Within ML-r²SCAN+rVV10, a (11-20)-oriented trigonal MgCd2P2 surface [P3m1, #156] is found to have an E_surf of 0.8 J m-2.